ML-r2SCAN meta-GGA predicts that a dilute Cu solute in Sn in Fd-3m has a solution energy E$_{sol}$ (elemental solute reference) of 1.29 eV.
ML-HSE06 hybrid DFT predicts that Sc3Ni8Sb in R3m has an estimated band gap E$_g$ of 0.00 eV.
ML-r2SCAN+rVV10 predicts that Cs$_2$Th$_4$Sc$_3$Po$_3$I$_{13}$ in P$\bar{1}$ has an estimated band gap E$_g$ of 0.05 eV.
ML-r2SCAN+rVV10 gives 1L GaSe/ZrC(100) an ideal work of separation (unrelaxed) of 0.48 J m⁻².
ML-r2SCAN+rVV10 with HSE06 band edges gives TaON(100) covered by TeO$_3$(01$\bar{1}$2) an E$_v$(TeO$_3$) - E$_v$(TaON) of -1.56 eV.
ML-r2SCAN meta-GGA gives lithium strontium tin antimonide (LiSrSn$_2$Sb$_2$) in Cmmm a bulk elastic modulus of 38.3 GPa.
ML-r2SCAN+rVV10 gives amorphous 48.1ZrO$_2$-15.6Y$_2$O$_3$-14.3B$_2$O$_3$-22.1SiO$_2$ (mol%) (remark: a learned potential made the glass) a material density of 4.32 g/cm3.
ML-r2SCAN+rVV10 predicts that MgCd3Cl8 in Ima2 has a hole effective mass m$_p$* of 2.98 m₀.
ML-r2SCAN+rVV10 gives a film of CoAl(110) on La$_2$O$_3$(0001) (remark: this method failed a lab check) a work of interfacial separation per unit area of 1.18 J m⁻².
ML-r2SCAN meta-GGA gives YScSbAsO$_6$ in Pm (temperature: 300) an isotopically pure average lattice thermal conductivity at 300 K (r2SCAN, BTE) of 3.6 W m-1 K-1.
ML-r2SCAN meta-GGA gives the (10$\bar{1}$0) facet of calcium silver arsenide (CaAgAs) in P$\bar{6}$m2 a surface energy γ of 0.91 J m⁻².
ML-DFT (PBEsol) gives ruthenium diboride in P6/mmm a room-temperature resistivity of 20.0 micro-ohm cm.
ML-r2SCAN+rVV10 predicts that a-P$_{19}$S$_{81}$ (remark: a learned potential made the glass) has a Young's modulus of 11.1 GPa.
an ML model of the study of adsorption in HSE06+D4 (starting from r2SCAN's structures) predicts that the (0 2 1) intermetallic LiSrCu$_2$ surface in Cmmm has an E$_{ads}$ of COOH (HSE06+D4) of -1.99 eV.
ML-DFT (PBEsol) predicts that zirconium tantalum boride (ZrTaB$_2$) in Pmc2$_1$ has an estimated band gap E$_g$ of 0.00 eV.
ML-r2SCAN meta-GGA gives IrTl on amorphous ZrO2 (remark: a learned potential made the glass) a work of separation W$_{sep}$ without relaxation of 0.32 J m⁻².